A fitted model's guesses for known or invented materials:

[ML-r2SCAN] CrPd3Pt4 in I4/mmm: reflectance (550 nm) = 70.5 %
[ML-r2SCAN] HfTiAl2GaCuNi2 in R3m: reflectance (550 nm) = 47.5 %
[ML-r2SCAN] Ti3VSnBSb in R3m: reflectance (550 nm) = 49.5 %
[ML-r2SCAN] YHfPt in P4/nmm: reflectance (550 nm) = 47.8 %
[ML-r2SCAN] Ru2CaSn in P4/mmm: reflectance (550 nm) = 43.7 %
[ML-r2SCAN+rVV10] La4Y2AlTe4 in P2/c: reflectance (550 nm) = 31.9 %
[ML-r2SCAN] Al30Cu25Pd3Pt2 in P21/c: reflectance (550 nm) = 63.4 %
[ML-r2SCAN] Zn5InGe in P4/mmm: reflectance (550 nm) = 78.0 %
[ML-r2SCAN] LaPt2O4Se in P4/mmm: reflectance (550 nm) = 21.7 %
[ML-r2SCAN] ScRhSb2 in Cmcm: reflectance (550 nm) = 52.0 %
[ML-r2SCAN+rVV10] Ca3Se in Pmmn: reflectance (550 nm) = 44.0 %
[ML-r2SCAN] Se4W3Ru in Pmmm: reflectance (550 nm) = 42.4 %
[ML-r2SCAN] YEr3Ta16W4 in P21/m: reflectance (550 nm) = 50.5 %
[ML-r2SCAN] Zr6TeN in R32: reflectance (550 nm) = 52.9 %
[ML-r2SCAN] Pt8P in I4/mmm: reflectance (550 nm) = 69.0 %
[ML-r2SCAN] Sc3NiAl3Ge2 in P-62m: reflectance (550 nm) = 49.3 %